Values estimated by a neural network for possibly hypothetical materials (not calculations):

Ga2Te3 in Imm2
functional: ML-r2SCAN+rVV10
Young's modulus of elasticity: 47.8 GPa

AlRhO3 in R3c
functional: ML-r2SCAN with spin–orbit coupling
valence-band spin-splitting strength αv: 0.1588 eV Å

Y6Sn2GeC3O21 in P21
functional: ML-DFT-r2SCAN
n: 1.88

AgSn3AsP2RuSe8 in C2/m
functional: ML-r2SCAN+rVV10
cohesive energy with SOC: 3.39 eV/atom

Zr4Mn3Fe3Ni2 in R-3m
functional: ML-DFT-r2SCAN
maximum on-site magnetic moment: 3.04 μ_B

Sc3V7IrO16 in P-31m
functional: ML-r2SCAN+U
RMS Fermi velocity: 0.80 ×10⁵ m/s

Ge2Sc11 in I-43m
functional: ML-DFT-r2SCAN
electronic density of states at the Fermi level N(EF): 0.85 per eV per atom

La2Pd2Bi in C2/c
functional: ML-r2SCAN+rVV10
imaginary part of the interband dielectric function at 5 eV: 8.9